Surrogate-model predictions

According to ML-predicted HSE06, Au on C's site next to P on Si's site in 4H-SiC in P63mc (remark: shallow levels aren't counted) has a (+/0) charge transition level above the VBM of 0.99 eV.
According to estimated HSE06, F on O's site next to interstitial Cu in HfO2 in Pca21 has a binding energy of the complex (positive means attraction) for F$_{O}$ (q = +1) + Cu$_{i}$ (q = +1) -> (F$_{O}$–Cu$_{i}$) (q = +2) of -0.06 eV.